Machine-learning estimates, not calculations

We ran ML-r²SCAN+rVV10 on Fm-3m ZrN(100) on Cmce KO(010) (remark: this method failed a lab check: work of separation) and found that its work of separation is 0.89 J m⁻².
We ran ML-r²SCAN+rVV10 on the Fe(110)/Y2SiO5(001) interface (remark: this method failed a lab check: a work of adhesion's change between two substrates) and found that its work of separation is 1.11 J m⁻².